Machine-learning estimates, not calculations

formula	space group	case	theory	result
ZrSiO4	I41/amd	migration of interstitial In, zircon-type, charge +3	ML-estimated r2SCAN	diffusion barrier 0.36 eV
CaF2	-	Be(i) carrying total charge 0, fluorite-type	estimated r2SCAN	energy barrier for diffusion (excluding formation) 0.89 eV